ML-r2SCAN+rVV10 with HSE06 band edges predicts that monolayer PtSe2 on TiSe2 (remark: this method failed a lab check) has a φBn of 1.2 eV.
ML-HSE06 gives MgGa₂Te₄MoS₂ (P2/m) a high-frequency dielectric constant of 9.